Neural-network predictions for known or invented materials

ML-r2SCAN meta-GGA run on S in W at 550 K finished: free energy of segregation to grain boundaries = -2.9 eV
ML-r2SCAN meta-GGA run on B4Ce2Fe10Sc3Si4 (P2/c, #13) finished: bulk modulus = 133 GPa
ML-r2SCAN meta-GGA run on Sr2Au6InGa (Cmcm) finished: plasma frequency = 4.0 eV
ML-r²SCAN+rVV10 with HSE06 band edges run on CaIn2Sn2Sb2Te9 (Pmma), Fe on In's site, in the growth that favours it most (remark: further charges may be stable) finished: formation energy with Fermi level in mid gap = 0.5 eV
ML-r2SCAN meta-GGA run on AsMgSbSi (I2_12_12_1, #24), (211) surface finished: surface energy = 0.6 J/m²
ML-r²SCAN with HSE06 band edges run on monoclinic Al2O4Sr, Ir interstitial (Ir_i), at the chemical potential limit most favorable to the defect (remark: further charges may be stable) finished: formation energy with Fermi level in mid gap = 4.3 eV
ML-r2SCAN meta-GGA run on ordered Ti0.5Zr0.5Pt2 (F-43m, #216) finished: bulk modulus = 224 GPa
ML-r2SCAN meta-GGA run on Hf (P6_3/mmc, #194), dilute Au solute finished: heat of solution from its element = -0.5 eV